ML-r2SCAN predicts that the (1 0 -1) surface plane of As4Fe5Ta3 in Pm has a surface energy σ of 1.4 J/m2.
ML-r2SCAN gives the (1 -3 2) surface plane of Bi16CoRh6Sr in P1 a surface energy σ of 0.7 J/m2.
ML-r2SCAN+rVV10 gives the (101) surface of NaWS2 in P-1 a surface energy σ of 0.7 J/m2.
ML-r2SCAN predicts that the (1 0 1) surface plane of Ge7MgTe32Y16 in I-4 has a surface energy σ of 0.4 J/m2.